# ML estimates for known or invented materials (not calculations)

We ran ML-r²SCAN+rVV10 on the ZnIn2Se6 homobilayer (remark: this method failed a lab check) and found that its separation energy per unit area is 0.345 J/m^2.
We ran an ML model of a dielectric-dependent hybrid + SOC on β-Al0.5In0.5GaO3/β-Al0.25Ga1.75O3 on β-Al0.25In0.5Ga1.25O3(001) (remark: this method failed a lab check) and found that its hole barrier from the first layer into the second layer is 0.11 eV.
We ran ML-r²SCAN+rVV10 with HSE06 band edges on Li on Mg's site in BaMgAsF (P4/nmm) (in the growth that favours it most) (remark: further charges may be stable) and found that its defect formation energy with E_F halfway between the VBM and CBM is -0.02 eV.
We ran ML-r²SCAN with HSE06 band edges on a Zn_W center in tetragonal double perovskite Sr2ZnWO6 (in the growth limit that most favours this defect) (remark: further charges may be stable) and found that its defect formation energy with E_F halfway between the VBM and CBM is 2.62 eV.
We ran ML-r²SCAN+rVV10 on PtSn2 (110)/NaCl (100), lattice match 2 (remark: this method failed a lab check) and found that its work of separation per unit area is 0.24 J/m^2.
When a Cr_Mg center in orthorhombic Cs2Mg3S4 (Ibam, orthorhombic) is calculated with an ML model of the study of a defect (r²SCAN+rVV10, against HSE06's band edges, with one trapped carrier's self-interaction removed) (remark: further charges may be stable), the E_form (mid-gap Fermi level, growth conditions favoring the defect) is 0.71 eV.
When the (211) surface of tetragonal Ca4ScIr2ICl (I4/mcm, tetragonal) is calculated with ML-RPBE, the RPBE adsorption energy of CO is -1.51 eV.
We ran ML-r²SCAN, quasi-harmonic to first order on monoclinic Nb3VMo (C2/m, monoclinic) and found that its α_V/3 at 300 K (r2SCAN) is 6.7 10⁻⁶/K.
We ran ML-r²SCAN+rVV10 with HSE06 band edges on P6/mmm ScB2(11-20) on P-4m2 AlGaAs2(001) [zincblende (100)] (remark: this method failed a lab check) and found that its E_c − E_F at the interface is 0.86 eV.
When monolayer GaS on Al(110) is calculated with ML-r²SCAN+rVV10, the unrelaxed work of adhesion is 0.32 J/m^2.
We ran ML-r²SCAN+rVV10 with HSE06 band edges on a film of Al (001) on ZnTiO3 (0001) and found that its E_c − E_F at the interface is 0.94 eV.
When amorphous Si97Mg3 oxide is calculated with an ML model of a learned potential, the ρ is 2.19 g/cm3.
We ran ML-GGA-PBEsol on orthorhombic Ca3GaNiTeAu6 (Pmc21, orthorhombic) and found that its predicted band gap E_g is 0.00 eV.
We ran ML-r²SCAN with HSE06 band edges on an Al_B center in orthorhombic SrAlO(BO3) (Ccc2, orthorhombic) (in the growth limit that most favours this defect) (remark: further charges may be stable) and found that its defect formation energy with E_F halfway between the VBM and CBM is 1.41 eV.
When a F_Te center in monoclinic Sb2Te3 (C2/m, monoclinic) is calculated with ML-HSE (remark: further charges may be stable), the (+/0) charge transition level above the VBM is 0.46 eV.
When monolayer WSSe (Se side down) on Mg(10-10) is calculated with ML-r²SCAN+rVV10, the unrelaxed work of adhesion is 0.43 J/m^2.
When a-Al2O3 with a crystalline IrN overlayer is calculated with ML-r²SCAN (remark: a learned potential made the glass), the unrelaxed W_sep is 1.43 J/m^2.
When orthorhombic K2Ag4Fe2N5 (Cmmm, orthorhombic) is calculated with ML-r²SCAN, the predicted band gap E_g is 0.00 eV.
When CdSe0.5625S0.4375/Hg0.0625Mg0.9375S0.5625Te0.4375 grown on InP(001) is calculated with ML-HSE06 + SOC (remark: this method failed a lab check), the hole barrier from the first layer into the second layer is -0.33 eV.
When tetragonal CaLaZn(PO4)F4 (I-4, tetragonal) is calculated with ML-r²SCAN, the hole effective mass is 5.3 m_0.
We ran ML-r²SCAN+rVV10 with HSE06 band edges on ML MoS2 on an In (101) electrode (remark: this method failed a lab check) and found that its E_c − E_F at the interface is 0.24 eV.
When monoclinic Hf3UO9 (Pc, monoclinic) is calculated with ML-HSE, the predicted band gap E_g is 3.51 eV.
We ran ML-r²SCAN on dilute-limit Si incorporation in fcc Ga and found that its heat of solution with respect to the pure elemental solute is 0.77 eV.
When Sc6Au2ON (Fm-3m) is calculated with ML-r²SCAN, the heat of formation is -1.52 eV/atom.